{"compound": "Pd3Cu2Se8", "space_group": "C2/m", "method": "ML-r²SCAN+rVV10", "E-modulus [GPa]": 55}
{"compound": "Si4H6YFO6(10-1) surface", "space_group": "C2/m", "method": "ML-r²SCAN+rVV10", "direction-averaged surface stress (tensile positive) [N/m]": 0.1}
{"compound": "Rh2Ag2BeThF16", "space_group": "P21/c", "method": "ML-DFT-r2SCAN", "longitudinal sound velocity v_L [km/s]": 3.4}
{"compound": "Ni3Ge", "space_group": "Pmmn", "method": "ML-DFT-r2SCAN", "vib. free energy (100 K) [meV/atom]": 33}
{"compound": "Na4GeO4", "space_group": "P-1", "method": "ML-DFT-r2SCAN", "Debye temp. (from avg. phonon frequency) [K]": 590}
{"compound": "Ba2PdTe3Fe4", "space_group": "P-4m2", "method": "ML-r²SCAN+rVV10", "binding energy per atom relative to free atoms (SOC included) [eV per atom]": 4.0}
{"compound": "YRbSe2", "space_group": "R-3m", "method": "ML-r²SCAN and r²SCAN+rVV10", "highest longitudinal-optic (LO) polar mode frequency [cm-1]": 227}
{"compound": "PtIrCdZn5Y2", "space_group": "R-3", "method": "ML-DFT-r2SCAN", "estimated band gap including spin-orbit coupling [eV]": 0.0}
{"compound": "ZnSr2P2", "space_group": "Cmc21", "method": "ML-DFT-HSE06", "index of refraction (n)": 2.8}
{"compound": "Si2SnS2", "space_group": "Cc", "method": "ML-r²SCAN and r²SCAN+rVV10", "sub-gap reflectivity R": 0.26}
{"compound": "HfTi4Si3As5", "space_group": "Pbcn", "method": "ML-DFT-r2SCAN", "interband contribution to ε_2 at 0.5 eV": 41}
{"compound": "Ga3ScCa6Ba2", "space_group": "P2/m", "method": "ML-DFT-r2SCAN", "elastic constant C66 [GPa]": 17}
{"compound": "Sr2YRh4Ge3", "space_group": "P-4m2", "method": "ML-DFT-r2SCAN", "product of bulk resistivity and mean free path (ρ_0λ) along the optimal axis [×10⁻¹⁶ Ω m²]": 20}
{"compound": "LiSbSn4", "space_group": "I4/mcm", "method": "ML-DFT-r2SCAN", "binding energy per atom relative to free atoms (SOC included) [eV per atom]": 2.8}
{"compound": "IrGa3In2Se8", "space_group": "P21", "method": "ML-r²SCAN shifted to the HSE06 gap with spin–orbit coupling", "direct absorption edge (α = 10 μm⁻¹) [eV]": 2.5}
{"compound": "Ni3PtB4", "space_group": "Pm", "method": "ML-DFT-r2SCAN", "abs(P(E_F)) [%]": 4}